Surrogate-model predictions

[ML-r2SCAN+rVV10] P-6m2 MoC(10-10) on Fm-3m Li2S(111) (remark: this method failed a lab check: work of separation): work of separation W_sep = 0.65 J/m2
[ML-r2SCAN+rVV10] film of Cu2CdGeTe4(001) on HfS2(0001): work of separation W_sep = 0.31 J/m2
[ML-r2SCAN+rVV10] I4/mcm W2B(101) on P63mc Ru7B3(11-20): work of separation W_sep = 6.27 J/m2
[ML-r2SCAN+rVV10] P63/mmc Ti2AlC(0001) on P-3m1 SrMg2As2(10-11) (remark: this method failed a lab check: work of separation): work of separation W_sep = 1.8 J/m2